amorphous Si61Zn21B18 oxide
functional: ML-r2SCAN with HSE06's shift
remark: a learned potential made the glass; this method failed a lab check
estimated Tauc bandgap Eg: 5.26 eV

Mo5SB8 (P-6m2, hexagonal)
functional: ML-r2SCAN
intrinsic resistivity at 300 K: 24.4 μΩ-cm

Rb6Li3Mn10Tl9Br43 (Cm, monoclinic)
functional: ML-r2SCAN+U+rVV10
estimated band gap: 0.00 eV

Y2S (P4/nmm), (100) surface
functional: ML-r2SCAN
work function φ: 2.91 eV

CdGa4As4Se (R3m, rhombohedral), Ga-on-Cd antisite (GaCd), in the growth that favours it most
functional: ML-r2SCAN+rVV10 with HSE06 band edges
remark: further charges may be stable
formation energy with the Fermi level at midgap: 0.00 eV

SrI2 (Ibam), (120) surface
functional: ML-r2SCAN+rVV10
surface formation energy: 0.23 J m-2

InAs0.5625P0.4375/InAs0.5625Sb0.4375 on InAs0.625P0.375(001)
functional: ML-HSE06 + SOC
remark: this method failed a lab check
conduction-band edge of the second layer above that of the first layer: 0.03 eV

Al0.9375Ga0.0625As0.375Sb0.625/gallium antimonide heterojunction grown on GaAs0.3125Sb0.6875(110)
functional: ML-HSE06 + SOC
remark: this method failed a lab check
valence-band edge of the first layer above that of the second layer: -0.76 eV